Machine-learning estimates, not calculations

| Crystal | System | Theory | Binding energy (positive if they attract) (B_C(-1) + F_C(+1) → B_C–F_C(0)) [eV] |
|---|---|---|---|
| 4H-SiC | (B_C + F_C) complex | surrogate HSE06 | 1 |